Estimated by a model fitted to DFT

1. CdTe (F-43m), N_Te bound to a nearest-neighbour Te vacancy in charge state +1, zinc-blende: estimated HSE06 migration enthalpy 1.51 eV
2. tetragonal SrTiO3 (I4/mcm), Al on Sr's site next to In on Sr's site: ML-predicted HSE06 (remark: shallow levels aren't counted) thermodynamic charge transition level (+2/0) from the valence band 3.33 eV